Surrogate-model predictions for possibly hypothetical materials (not first-principles results)

* β-Al0.25In0.25Ga1.5O3/β-Ga1.5In0.5O3 heterojunction, strained to β-Al0.5Ga1.5O3 (−201): an ML model of a dielectric-dependent hybrid+SOC (remark: this method failed a lab check) valence-band offset (β-Al0.25In0.25Ga1.5O3 minus β-In0.5Ga1.5O3) -0.21 eV